Rough figures, taken from calculations and perturbed at random.

Density functional theory with approximate r²SCAN (VASP, relaxed, force limit: 0.01, spin orbit: False) puts the segregation energy with respect to a bulk site for substitutional In on Si site 8 of plane 4, with 4 Si nearest neighbors, in wide sample 9 of an amorphous Ti0.50Si0.50 contact to Si at about -1.0 eV.
For Si-site As at the junction of amorphous Ti0.50Si0.50 with Si (sample no. 1, layer 1, site no. 4, local environment: 4 Ti, 3 Si), approximate HSE06 with spin–orbit coupling gives the segregation energy with respect to a bulk site as -0.59 eV.
For Sb for Ge in plane 4 (site 1, with 4 Ge as neighbours) at a contact of amorphous Ti0.50Ge0.50 on Ge, sample 1, the segregation energy with respect to a bulk site expected from approximate r²SCAN (VASP, relaxed, spin orbit: False) is about -0.49 eV.
The segregation energy with respect to a bulk site for substitutional S on Si site 1 of plane 4, with 4 Si nearest neighbors, in wide sample 9 of an amorphous Ti0.50Si0.50 contact to Si, according to approximate r²SCAN (VASP, relaxed), is -0.52 eV.
Result for silicon contacted by amorphous Ti0.50Si0.50 (sample 9) with Al in place of Si at site 4 of plane 4 (4 neighboring Si atoms), approximate r²SCAN (Ansatz, on VASP's structure) level, segregation energy with respect to a bulk site: about -0.8 eV.
For the Se-for-Si substitution in layer 2 of wide a-Ti0.50(Si,Ge)0.50/Si0.5Ge0.5 interface sample 1 (site 1, NN: 3 Ge + 1 Si), approximate r²SCAN (VASP, relaxed) gives the segregation energy with respect to a bulk site as -1.7 eV.
Estimated segregation energy with respect to a bulk site for silicon contacted by amorphous Ti0.50Si0.50 (sample 2) with Ga in place of Si at site 1 of plane 3 (4 neighboring Si atoms) (approximate r²SCAN (VASP, relaxed, k points: 4)): -0.81 eV.
For a system consisting of As for Ge in the film (site 5, with 5 Ti, 1 Ge and 1 Si as neighbours) at a contact of amorphous Ti0.33(Si,Ge)0.67 on Si0.5Ge0.5, sample 2, the approximate r²SCAN (Ansatz, on VASP's structure, k points: 4) segregation energy with respect to a bulk site is about -0.81 eV.
The approximate r²SCAN (VASP, relaxed) prediction for the segregation energy with respect to a bulk site of the B-doped a-Ti0.33(Si,Ge)0.67/Si0.5Ge0.5 interface (sample 4, dopant on Si site 2 in layer 1, coordination 2 Ti + 2 Ge + 2 Si) is about -0.36 eV.
The entry for silicon contacted by amorphous Ti0.50Si0.50 (sample 26) with Al in place of Si at site 2 of plane 3 (4 neighboring Si atoms) records the approximate r²SCAN (VASP, relaxed) segregation energy with respect to a bulk site as about -1.4 eV.
If approximate r²SCAN (VASP, relaxed) is used for Si-site B at the junction of amorphous Co0.50Si0.50 with Si (sample no. 4, layer 1, site no. 3, local environment: 3 Co, 2 Si), the resulting segregation energy with respect to a bulk site is about 0.1 eV.
The short answer is that the approximate HSE06 with spin–orbit coupling segregation energy with respect to a bulk site for silicon contacted by amorphous Mo0.33Si0.67 (sample 2) with Sb in place of Si at site 1 of plane 5 (4 neighboring Si atoms) is -0.35 eV.
For sample 4 of the a-Ti0.50(Si,Ge)0.50/Si0.5Ge0.5 contact stack with As in place of Ge in the film (site 6, coordination shell of 7 Ti, 1 Ge and 1 Si), the segregation energy with respect to a bulk site at the approximate HSE06 (VASP, unrelaxed, k points: 2) level of theory is about -1.36 eV.
Approximate HSE06 (VASP, unrelaxed, k points: 2) segregation energy with respect to a bulk site for the Al-doped a-Ti0.62(Si,Ge)0.38/Si0.5Ge0.5 contact stack (sample 4, dopant substituted for Ge at site 6 of the amorphous film, local environment of 7 Ti and 2 Si): -0.20 eV.
The approximate HSE06 with spin–orbit coupling value of the segregation energy with respect to a bulk site for B substituting for Ge in the film of an amorphous Ti0.50(Si,Ge)0.50 contact on Si0.5Ge0.5 (site 1, 5 Ti and 1 Ge neighbors, sample 13) is about -0.14 eV.
Based on approximate r²SCAN (VASP, relaxed), the segregation energy with respect to a bulk site for silicon contacted by amorphous Mo0.33Si0.67 (sample 1) with Al in place of Si at site 1 of plane 2 (4 neighboring Si atoms) is estimated at -0.66 eV.
